Formula, Space group, Method, Result
CsHf2Sb3O12, R-3c, "ML-r2SCAN, quasi-harmonic to first order", r2SCAN-calculated average linear thermal expansivity at T = 300 K 1.7 10⁻⁶/K
LaRh4Bi, #216, ML-r2SCAN, average linear thermal expansion coefficient at 300 K 12.2 10⁻⁶/K
Lu6IrO12, #148, ML-r2SCAN, average linear thermal expansion coefficient at 300 K 7.5 10⁻⁶/K
Ba2Be3Cd3O8, #88, ML-r2SCAN, average linear thermal expansion coefficient at 300 K 10.0 10⁻⁶/K
ZnIn5N6, P31m, "ML-r2SCAN, quasi-harmonic to first order", r2SCAN-calculated average linear thermal expansivity at T = 300 K 5.5 10⁻⁶/K
TaNi3, #139, ML-r2SCAN, average linear thermal expansion coefficient at 300 K 8.7 10⁻⁶/K
Ga4Ge3SiSe4, #164, ML-r2SCAN, average linear thermal expansion coefficient at 300 K 8.1 10⁻⁶/K
W8CS6, #225, "ML-r2SCAN, quasi-harmonic to first order", r2SCAN-calculated average linear thermal expansivity at T = 300 K 6.2 10⁻⁶/K